Surrogate-model predictions (not calculations):

- Zr$_3$Os$_3$Pd$_2$Pt (P312): ML-DFT-r2SCAN Ranganathan–Ostoja-Starzewski anisotropy index 0.33
- LiGaS$_3$ (P1): ML-r²SCAN+rVV10 ρ 2.78 g/cm3
- F-43m GaAs(111)A on Fddd Sc2S3(001): ML-r²SCAN+rVV10 interfacial dipole 0.17 eV
- Ti$_5$AlSi$_2$N (Cmcm): ML-DFT-r2SCAN energy of cohesion 5.53 eV atom⁻¹
- Sc$_4$CGa$_2$ (I4/mmm): ML-DFT-r2SCAN electronic DOS g(E$_F$) 0.109 per eV per atom
- cubic LaRh$_2$(100)/tetragonal TaO$_2$(110) interface: ML-r²SCAN+rVV10 d$_{min}$ (film–substrate) 2.16 Å
- Ca$_3$La$_7$Zn$_7$Cu$_6$Sn$_8$ (Cmmm): ML-DFT-r2SCAN reflectivity at 450 nm 51.6 %
- TiZrSi$_2$O$_8$ (I$\bar{4}$m2): ML-DFT-r2SCAN estimated lowest direct bandgap 3.11 eV
- Ge$_2$SeO$_3$ (P$\bar{3}$m1): ML-r²SCAN + SOC VB spin-splitting coefficient α 0.0000 eV Å
- Mg$_8$Al$_5$N$_{10}$I (Imma), absolute temperature 300 K: ML-DFT-r2SCAN frequency at 50% cumulative lattice thermal conductivity 83.7 1/cm
- LiAl$_3$Cr$_6$PtSe$_9$ (P$\bar{3}$m1): ML-r²SCAN+rVV10 electronic DOS g(E$_F$) 0.195 per eV per atom
- LuCl$_3$ (R$\bar{3}$): ML-r²SCAN + SOC SOC-induced spin-splitting parameter α (conduction band) 0.0000 eV Å
- BaNa$_2$HClO$_7$ (C2/c): ML-r²SCAN + SOC SOC-induced spin-splitting parameter α (conduction band) 0.0000 eV Å
- LaTeS (P2$_1$/c): ML-DFT-r2SCAN transverse acoustic velocity 2.40 km/s
- YMgZn11 (C2/m): ML-DFT-r2SCAN interband part of Im ε(ω) at a photon energy of 0.5 eV 67
- SrNiF$_4$ (Cmc2$_1$): ML-r²SCAN+U and HSE06 maximum longitudinal piezoelectric stress coefficient 0.81 C m⁻²